crystal & symmetry & theory & result \\
\hline
Co2(AsO4)Br & P21/m & ML-r2SCAN+U shifted to the HSE06 gap & ideal solar cell efficiency for a 0.5 μm thick absorber with direct absorption only 0.0 % \\
Y$_3$Hf$_2$TiCo$_8$N$_8$ & Cmmm & ML-r2SCAN & interband ε$_2$ at 1.25 eV 20.9 \\